Machine-learning estimates, not calculations

RuAl(110) on B-terminated YB2(0001) was studied in ML-estimated r2SCAN+rVV10 (remark: this method has passed no lab check, and failed one on pairs that react), where its work of separation (WoS) equals 5.54 J/m^2.

BaNiF6(11-20) with a SrZnO2(001) overlayer was studied in ML-estimated r2SCAN+rVV10, where its work of interfacial separation equals 1.57 J/m^2.